Machine-learning estimates, not calculations

surrogate HSE06 gives the (Te$_{O}$ + La$_{Hf}$) complex in ordered Hf$_{0.5}$Zr$_{0.5}$O$_2$ (Pc) (atomically ordered alloy) (remark: shallow levels aren't counted) a charge-state transition level (+/−) under the CBM of 3.35 eV.
ML-estimated HSE06 gives Cu on Si's site next to interstitial H in Si2N2O (Cmc21) (remark: shallow levels aren't counted) a charge-state transition level (−/2−) under the CBM of 3.78 eV.